Machine-learning estimates for materials that may not exist

ML-r2SCAN+rVV10 with HSE06 band edges gives Fm-3m LiH(100) on Pnma MoO3(100), fit 2 a barrier height for holes going from LiH to MoO3 of 2.55 eV.
ML-r2SCAN meta-GGA predicts that crystalline Ta3YCr4 on top of a-Al2O3, interfacial oxygen 4.5 nm⁻² (remark: a learned potential made the glass; this method failed a lab check) has a WF_eff of 3.60 eV.
ML-r2SCAN+rVV10 with HSE06 band edges predicts that a platinum dopant on a tellurium site in Tl2TeO3 (#14) (in the growth that favours it most) (remark: further charges may be stable) has a defect formation enthalpy with the Fermi energy at midgap of 2.06 eV.
ML-DFT (PBEsol) gives TaPtAl (#107) an electrical resistivity at 300 K of 18.0 μΩ cm.
ML-r2SCAN+rVV10 with HSE06 band edges gives P3121 AlPO4(10-10) on I-42d CuInS2(101) a barrier height for holes going from AlPO4 to CuInS2 of -5.05 eV.
ML-r2SCAN+rVV10 gives the Ni(111)/CrB-structured NbB(010) interface (remark: this method failed a lab check) an interface separation energy of 4.66 J/m^2.
ML-r2SCAN meta-GGA predicts that PdGa5 on ZnTe(110) has an interface energy per unit area of 0.47 J/m^2.
ML-HSE06 hybrid DFT gives Mn2TiSe6 (#12) an estimated E_gap of 0.00 eV.
ML-r2SCAN meta-GGA gives the (001) surface of C36H36N2O3Zn (C2) an IP of 4.90 eV.
ML-r2SCAN meta-GGA predicts that Dy3YCu2O8 (Fdd2) has a compression modulus of 143 GPa.
ML-RPBE gives the Ti2TaN3 (40-1) surface (#12) a C adsorption energy (RPBE) of 3.05 eV.
ML-r2SCAN+rVV10 with HSE06 band edges predicts that the hexagonal GdInO3(10-10)/cubic SrSe(100) interface (remark: 4f levels left out) has a barrier height for holes going from GdInO3 to SrSe of -1.73 eV.